# Approximate values from a learned model (not simulated directly)

* VAu (space group Pm-3m), (221) surface: ML-r²SCAN+rVV10 work function φ 4.3 eV
* Mo3CoP4 (space group R-3m), (0001) surface: ML-r²SCAN+rVV10 work function φ 4.7 eV